{"compound": "BaHf₄In₆S₆Ti₆", "space_group": "P31m", "method": "ML-r2SCAN meta-GGA", "lowest plasmon frequency [eV]": 15.2}
{"compound": "Ta2MnTi", "space_group": "Fm-3m", "method": "ML-r2SCAN meta-GGA", "lowest plasmon frequency [eV]": 17.0}
{"compound": "Ba₂MgPt₃Ti₄", "space_group": "P-4m2", "method": "ML-r2SCAN meta-GGA", "lowest plasmon frequency [eV]": 11.5}
{"compound": "W₂ZnZr", "space_group": "Cmcm", "method": "ML-r2SCAN meta-GGA", "lowest plasmon frequency [eV]": 18.9}
{"compound": "GaHfIr", "space_group": "P6₃/m", "method": "ML-r2SCAN meta-GGA", "lowest plasmon frequency [eV]": 17.5}
{"compound": "In₇Mg", "space_group": "Fm-3m", "method": "ML-r2SCAN meta-GGA", "lowest plasmon frequency [eV]": 11.2}
{"compound": "GaLiSi", "space_group": "P-6m2", "method": "ML-r2SCAN meta-GGA", "lowest plasmon frequency [eV]": 13.2}
{"compound": "InSmTi₂", "space_group": "Fm-3m", "method": "ML-r2SCAN meta-GGA", "lowest plasmon frequency [eV]": 13.1}
{"compound": "CaYSc2Ga4", "space_group": "Amm2", "method": "ML-r2SCAN meta-GGA", "lowest plasmon frequency [eV]": 13.6}
{"compound": "BaRu₃V₂", "space_group": "P4/mmm", "method": "ML-r2SCAN meta-GGA", "lowest plasmon frequency [eV]": 10.0}
{"compound": "AuLa₅Si₂", "space_group": "I4/mcm", "method": "ML-r2SCAN meta-GGA", "lowest plasmon frequency [eV]": 11.8}
{"compound": "Al₁₁NiY", "space_group": "C2/m", "method": "ML-r2SCAN meta-GGA", "lowest plasmon frequency [eV]": 15.7}
{"compound": "Sr3Cu2Sn18Pd3Au15", "space_group": "I-42m", "method": "ML-r2SCAN meta-GGA", "lowest plasmon frequency [eV]": 12.0}
{"compound": "Bi₄Cs₅", "space_group": "C2/m", "method": "ML-r2SCAN+rVV10", "lowest plasmon frequency [eV]": 6.0}
{"compound": "Zn2B4Ir5Ru5W4", "space_group": "P4/mbm", "method": "ML-r2SCAN meta-GGA", "lowest plasmon frequency [eV]": 20.8}
{"compound": "Ca₃Co₄Fe₂₆Pd₆Sr₆", "space_group": "P4/mbm", "method": "ML-r2SCAN meta-GGA", "lowest plasmon frequency [eV]": 9.2}
{"compound": "Cu₃LaPd₃Zr₁₀", "space_group": "I4/mmm", "method": "ML-r2SCAN meta-GGA", "lowest plasmon frequency [eV]": 13.7}
{"compound": "CuNiIn5", "space_group": "P4/mmm", "method": "ML-r2SCAN meta-GGA", "lowest plasmon frequency [eV]": 12.1}
{"compound": "Au₂Ca₃Ga₉", "space_group": "Immm", "method": "ML-r2SCAN meta-GGA", "lowest plasmon frequency [eV]": 13.4}
{"compound": "MnPd₂Sr₅", "space_group": "Pbam", "method": "ML-r2SCAN meta-GGA", "lowest plasmon frequency [eV]": 7.0}
{"compound": "Y4SnGeN2", "space_group": "P-6m2", "method": "ML-r2SCAN meta-GGA", "lowest plasmon frequency [eV]": 13.3}
{"compound": "CoGaRu₂Sc", "space_group": "C2/m", "method": "ML-r2SCAN meta-GGA", "lowest plasmon frequency [eV]": 15.3}
{"compound": "RhSbTi", "space_group": "Pnma", "method": "ML-r2SCAN meta-GGA", "lowest plasmon frequency [eV]": 18.6}
{"compound": "Ga₃Ge₂PdY₃", "space_group": "P-62m", "method": "ML-r2SCAN meta-GGA", "lowest plasmon frequency [eV]": 14.7}
{"compound": "Ge₂HfNi₄", "space_group": "R-3m", "method": "ML-r2SCAN meta-GGA", "lowest plasmon frequency [eV]": 17.8}
{"compound": "Ag₄Ca₆La", "space_group": "P-6m2", "method": "ML-r2SCAN meta-GGA", "lowest plasmon frequency [eV]": 8.7}
{"compound": "Al₃Hf₂Rh", "space_group": "P6₃/mmc", "method": "ML-r2SCAN meta-GGA", "lowest plasmon frequency [eV]": 18.2}
{"compound": "AlRhRuTi", "space_group": "P4mm", "method": "ML-r2SCAN meta-GGA", "lowest plasmon frequency [eV]": 17.9}
{"compound": "La₂PbPd₂", "space_group": "P4/mbm", "method": "ML-r2SCAN meta-GGA", "lowest plasmon frequency [eV]": 11.6}
{"compound": "CoIn₂Ru", "space_group": "P4/mmm", "method": "ML-r2SCAN meta-GGA", "lowest plasmon frequency [eV]": 14.1}
{"compound": "Ho4Be3V3Si8", "space_group": "I-42m", "method": "ML-r2SCAN meta-GGA", "lowest plasmon frequency [eV]": 17.4}
{"compound": "Al₃Ca₂InIr₂", "space_group": "Cm", "method": "ML-r2SCAN meta-GGA", "lowest plasmon frequency [eV]": 14.4}